According to ML-HSE06, amorphous As90Ta10 oxide (remark: a learned potential made the glass) has an estimated gap with tail states of 4.4 eV.
According to ML-r²SCAN, W on F-terminated diamond(110) has an interface energy of -1.3 J/m².
At the ML-r2SCAN with HSE06 band edges level, TaV2 on β-Ga2O3(100) (remark: this method failed a lab check) shows an electron barrier of 0.2 eV.
At the ML-r2SCAN+U+rVV10 level, the monoclinic copper pyrovanadate(201) surface (space group C2) shows a surface energy of 0.7 J/m2.
According to ML-r2SCAN+rVV10, amorphous ZrO₂-WO₃ (31 mol% WO₃, balance ZrO₂) (remark: a learned potential made the glass) has a density of 5.8 g/cm³.
According to ML-HSE06 with spin–orbit coupling, Zn0.1875Cd0.8125Se/AlAs0.4375Sb0.5625 on InP(001) (remark: this method failed a lab check) has a hole barrier from the first layer into the second of -1.0 eV.
At the ML-r²SCAN level, amorphous Hf51Zr28Mg21 oxide (remark: a learned potential made the glass) shows a static dielectric constant of 19.
According to ML-r²SCAN, cubic Sc₂MgAl (space group Fm3̄m) has a bulk modulus of 67 GPa.
According to ML-r2SCAN with HSE06 band edges, InP (001) contacted by YIr₂ (remark: this method failed a lab check) has an electron barrier of 0.1 eV.
According to ML-r²SCAN, monoclinic Sr₂Ca₂SbAsN₆ (space group C2/c) has a mean linear thermal expansion at 300 K of 10 ppm/K.
At the ML-r2SCAN+rVV10 level, Li₃P (101̄1) grown on t-ZrO₂ (001) (remark: this method failed a lab check) shows a work of separation of 1.0 J/m².
At the ML-r2SCAN+rVV10 level, Na₂Zr(OH)₆ (2L) (remark: this method failed a lab check) shows a work of separation of 0.45 J/m².
At the ML-r2SCAN+rVV10 level, amorphous Zn84Al16 oxide (remark: a learned potential made the glass) shows a formation energy of -1.9 eV/atom.
At the ML-HSE06 level, rhombohedral CuZnTe₂ (space group R3m) shows an estimated band gap of 0.0 eV.
According to ML-r²SCAN, monoclinic RbMn(CN)₃ (space group P2₁/c) has a mean electron mass of 1.8 m_e.
At the ML-r²SCAN level, rhombohedral Sc₃Hf₅Ge₈ (space group R3̄m) (remark: without LO-TO splitting) shows a top optical phonon of 253 cm-1.
At the ML-r²SCAN level, the monoclinic TbDyAs₂O₈(102̄) surface (space group Pc) shows a surface energy of 0.9 J/m2.
According to ML-r²SCAN, orthorhombic Ti₄Ga₃Ge (space group Imm2) has a bulk modulus of 128 GPa.
According to ML-r2SCAN+rVV10, monoclinic Cs₂NpI₄Cl₂ (space group Cc) has a mean electron mass of 18 m_e.
At the ML-r²SCAN level, trigonal SrLaTi₃SnPd₃ (space group P3̄m1) shows a plasma frequency of 2.2 eV.
At the ML-r2SCAN+rVV10 level, Rh2InO3 (space group P3) (remark: without LO-TO splitting) shows a top optical phonon of 618 cm-1.
According to ML-r2SCAN+rVV10, the (010) surface of Cs3Nb2AlHgCl13 (space group Pmn21) has a surface energy of 0.2 J/m2.
At the ML-r2SCAN+rVV10 with HSE06 band edges level, OsAl₂ (001) contacted by RuAl (110) (remark: this method failed a lab check) shows an electron barrier of 0.5 eV.
At the ML-r2SCAN+rVV10 with HSE06 band edges level, a Zn_{Hg} center in monoclinic Zn₂CdHgTe₄ (space group Cm) (Δμ at the growth limit of lowest defect ΔH_f) (remark: further charges may be stable) shows a formation energy with Fermi level in mid gap of 0.0 eV.